Surrogate-model predictions

Compound & Space group & System & Functional & Result \\
\hline
bulk 2H-MoS2 & - & Sn substituting for Mo directly beside one Ga atom in place of a host Mo atom & ML-estimated HSE06 & binding energy (positive if they attract) (Ga_Mo(-1) + Sn_Mo(0) → Ga_Mo–Sn_Mo(-1)) 0.26 eV \\
wurtzite BeO & - & P at a site normally held by Be next to the B-on-Be substitution & ML-estimated HSE06 & defect-pair binding energy for B_Be(+1) + P_Be(-1) → B_Be–P_Be(0) 1.61 eV \\
HfZrO4 & Pc & Be substituting for Hf paired with an In_Zr substitution, an ordered alloy & estimated HSE06 & pair binding energy (Be_Hf(+1) + In_Zr(-1) → Be_Hf–In_Zr(0)) 1 eV \\
diamond & - & 1NN complex of N at a site normally held by C with Si on the C sublattice & estimated HSE06 & pair binding energy (N_C(0) + Si_C(0) → N_C–Si_C(0)) 1 eV \\
bixbyite In2O3 & Ia-3 & Ga at a site normally held by In and P substituting for O on neighbouring sites & estimated HSE06 & energy released by the reaction Ga_In(0) + P_O(+1) → Ga_In–P_O(+1) 0.96 eV \\
CuAu-I ordered InGaAs2 & P-4m2 & interstitial F next to a H_i interstitial, an ordered alloy & estimated HSE06 & pair binding energy (F_i(-1) + H_i(+1) → F_i–H_i(0)) 0.77 eV \\
β-Ga2O3 & - & interstitial Be next to interstitial Cu & ML-predicted HSE06 & reaction energy gain for Be_i(+2) + Cu_i(+1) → Be_i–Cu_i(+3) -0.44 eV \\
rutile GeO2 & - & Hf in place of one Ge atom beside substitutional Ca on the Ge sublattice & ML-predicted HSE06 & reaction energy gain for Ca_Ge(+1) + Hf_Ge(0) → Ca_Ge–Hf_Ge(+1) 0.3 eV \\
wurtzite GaN & - & nearest-neighbor pair of substitutional La on the Ga sublattice and an As atom occupying a N site & ML-HSE06 & pair binding energy (As_N(+1) + La_Ga(+1) + h⁺ → As_N–La_Ga(+3)) 0.44 eV \\
fluorite CeO2 & - & complex of C at an O site and Fe at a Ce site & ML-HSE06 & energy released by the reaction C_O(+3) + Fe_Ce(-1) → C_O–Fe_Ce(+2) 3.07 eV \\
rhombohedral LaAlO3 & - & Fe_La-V_La pair & ML-HSE06 & binding energy for Fe_La(0) + v_La(-3) → Fe_La–v_La(-3) 0.26 eV \\
monoclinic HfO2 & P21/c & extra Cu atom between lattice sites directly beside an extra N atom between lattice sites & ML-HSE06 & pair binding energy (Cu_i(+2) + N_i(+3) → Cu_i–N_i(+5)) -0.95 eV \\